formula & space group & case & theory & remark & result \\
\hline
FrBa₆Br₉O₂ & P6₃mc, hexagonal & - & ML-HSE06+D3 & - & predicted E_g 5.2 eV \\
Hf₂Pd₃Zn & P4mm, tetragonal & (110) face & ML-r2SCAN & - & E_ads of H₂O (r2SCAN) -1.0 eV \\
Y₃CoRu₂ & P4/mmm, tetragonal & - & ML-r2SCAN & - & plasma energy ħω_p 4.4 eV \\
Nb₂SiO₇ & P2, monoclinic & - & ML-r²SCAN+rVV10 & - & effective mass of electrons 1.4 mₑ \\
Sr₂Si₅N₈ & Pmn2₁, orthorhombic & V_N & ML-HSE06 & further charges may be stable & transition level ε(+/0) measured from the VBM 3.1 eV \\
K₂NaBiTeSe₄ & P2₁/c, monoclinic & - & ML-r²SCAN+rVV10 & - & predicted E_g 1.2 eV \\
amorphous Al57Zr24Si15Hf4 oxide & - & - & ML-r2SCAN & a learned potential made the glass & ε_s 11 \\
CaAgTeBr & R3̄m, rhombohedral & Brᵢ & ML-r²SCAN+rVV10 with HSE06 band edges & further charges may be stable & acceptor ionization energy (0/-) 0.7 eV \\